{"formula": "Na2Ca3Cl8", "sg": "Pmm2, no. 25", "xc": "ML-r2SCAN+rVV10", "shear elastic modulus [GPa]": 9.9}
{"formula": "ZnPdBi", "sg": "F-43m, no. 216", "xc": "ML-r²SCAN", "remark": "without LO-TO splitting", "highest phonon wavenumber at q = 0 (without LO–TO splitting) [cm^-1]": 150}